Q: What does ML-r2SCAN+U give for orthorhombic Sr₂Y₂O₅ in Pbcm, No. 57?
A: The mh is 2.64 m_0.

Task: estimate the ML-DFT-r2SCAN result for the (011̄) surface plane of triclinic C₂₄H₃₈Si₂ in P1̄, No. 2 (from the bulk band edges).
Answer: E_vac − E_VBM 4.47 eV

Q: What does ML-r2SCAN+rVV10 give for aluminum titanium zirconium oxide glass (Ti/(Al+Ti+Zr) = 0.34, Zr/(Al+Ti+Zr) = 0.18) (remark: a learned potential made the glass)?
A: The E-modulus is 142 GPa.

Q: What does ML-HSE06 + SOC give for Al0.125Ga0.875As0.8125P0.1875/GaAs0.25P0.75 on InP(001) (remark: this method failed a lab check)?
A: The conduction band offset (GaAs₀.₂₅P₀.₇₅ relative to Al₀.₁₂₅Ga₀.₈₇₅As₀.₈₁₂₅P₀.₁₈₇₅) is 0.02 eV.

Task: estimate the ML-r2SCAN+rVV10 result for hafnium boron silicon oxide glass (B/(Hf+B+Si) = 0.33, Si/(Hf+B+Si) = 0.26) (remark: a learned potential made the glass).
Answer: mass per unit volume 5.16 g/cm3

Q: What does ML-r2SCAN+rVV10 with HSE06 band edges give for a hexagonal BeO(101̄0)/cubic Ag₃PO₄(110) stack?
A: The valence band offset (BeO relative to Ag₃PO₄) is -1.55 eV.

Q: What does ML-DFT-r2SCAN give for hexagonal Ba₅In₂Al₂NpO₁₃Cl in P6₃/mmc, No. 194?
A: The electron effective mass is 8.0 m_0.

Q: What does ML-DFT-r2SCAN give for tetragonal La₂Pd₄Sn₃Bi in P4̄m2, No. 115?
A: The intraband plasma frequency is 4.27 eV.

Q: What does ML-r2SCAN with HSE06 band edges give for the GaN(0001̄)/Ta₂Ni interface (remark: this method failed a lab check)?
A: The Schottky barrier Φn is 0.90 eV.

Q: What does ML-DFT-r2SCAN give for S dissolved in Rh at 500 K?
A: The free energy of solute segregation to grain boundaries is -1.59 eV.

Task: estimate the ML-r2SCAN+rVV10 result for triclinic MgZn₃Si₄Ag₈Te₄Se₁₂ in P1̄, No. 2 (temperature: 300).
Answer: isotope-pure κph at T = 300 K, averaged over directions (BTE, r2SCAN) 0.314 W/m-K

Q: What does ML-r2SCAN+rVV10 give for lanthanum titanium barium oxide glass (Ti/(La+Ti+Ba) = 0.33, Ba/(La+Ti+Ba) = 0.19) (remark: a learned potential made the glass)?
A: The E_form is -3.54 eV/atom.

Q: What does ML-r2SCAN+rVV10 give for GaGeBiTe3 in P-1?
A: The electron effective mass is 0.263 m_0.

Q: What does ML-r2SCAN+rVV10 with HSE06 band edges give for Pnma ZrPtGe(001) on I-42d MgSiAs2(101) (remark: this method failed a lab check)?
A: The Schottky barrier Φn is 0.80 eV.

Task: estimate the ML-DFT-r2SCAN result for tetragonal Zn₅N₄ in I4/mmm, No. 139.
Answer: compression modulus 130 GPa

Q: What does ML-DFT-r2SCAN give for a neutral barium-site vacancy in tetragonal BaCoGe in P4/nmm, No. 129 (Ba-rich)?
A: The formation energy is 1.98 eV.

Q: What does ML-DFT-r2SCAN give for tetragonal Sc₂Hf₄ZrNbN₈ in P4/mmm, No. 123?
A: The formation energy is -1.93 eV/atom.

Q: What does ML-DFT-r2SCAN give for rhombohedral Cs₃Er₄TlSe₈ in R3̄m, No. 166?
A: The static k value is 16.0.

Task: estimate the ML-DFT-r2SCAN result for tetragonal Na₄TaO₅ in I4/m, No. 87.
Answer: intraband plasma frequency 0.81 eV

Q: What does ML-DFT-HSE06 give for the (112̄0) surface plane of hexagonal MgS (magnesium sulfide) in P6₃mc, No. 186 (from the bulk band edges)?
A: The E_vac − E_VBM is 7.23 eV.

Q: What does ML-HSE06 + SOC give for the junction between In₀.₃₁₂₅Al₀.₄₃₇₅Ga₀.₂₅P and AlP, pseudomorphic on GaAs(001) (remark: this method failed a lab check)?
A: The conduction band offset (AlP relative to In₀.₃₁₂₅Al₀.₄₃₇₅Ga₀.₂₅P) is -0.40 eV.

Q: What does ML-DFT-r2SCAN give for tetragonal Sc₂ZnGa₂ in P4/mbm, No. 127?
A: The intraband plasma frequency is 3.47 eV.

Task: estimate the ML-r2SCAN+rVV10 result for monoclinic BaAgVTe₃ in P2₁/m, No. 11.
Answer: intraband plasma frequency 1.03 eV

Task: estimate the ML-DFT-r2SCAN result for FeCuAg3Pt16 in P4/mmm.
Answer: intraband plasma frequency 5.19 eV